# Approximate values from a learned model

crystal; space group; case; functional; result
Y6Bi5Sb3Au7; #29; (100)-oriented surface; ML-RPBE; H adsorption energy (RPBE) -0.01 eV
LuAu2; Fddd; (111) surface; ML-BEEF-vdW, on RPBE's structures; ΔE_CO* (BEEF-vdW) -0.64 eV